Approximate values: calculated results with some random noise added.

The approximate r²SCAN+rVV10 with HSE06 band edges φBn for Ir(001) on Y2Si2O7(110) (thortveitite structure) is 2.68 eV.
The approximate r²SCAN with HSE06 band edges data give the φBn for Sc3CoC4/O-terminated diamond(110) (remark: this method failed its lab check) as 3.24 eV.
We consider MgAu/AlGaN2(0001) (remark: this method failed its lab check), for which the approximate r²SCAN with HSE06 band edges φBn is 2.05 eV.
What does approximate r²SCAN with HSE06 band edges give for the φBn of PdTe/4H-SiC(000-1) (remark: this method failed its lab check)? about 1.65 eV.
In the approximate r²SCAN+rVV10 with HSE06 band edges description of a VIr3(100) contact on MgCN2(01-12) (remark: this method failed a lab check: a barrier's change between two metals on one substrate), the φBn is about 2.48 eV.
The table lists the approximate r²SCAN+rVV10 with HSE06 band edges φBn for I4/m Ti5Se4(100) on P-4m2 InGaP2(100) [zincblende (110)] (remark: this method failed a lab check: a barrier's change between two metals on one substrate) as about 0.68 eV.
Q: What is the approximate r²SCAN with HSE06 band edges φBn for VP/Ge(001) (remark: this method failed its lab check)? A: 0.93 eV.
Here the φBn for ZrZn2 on GaN(000-1) (remark: this method failed its lab check) is given by approximate r²SCAN with HSE06 band edges as about 0.8 eV.
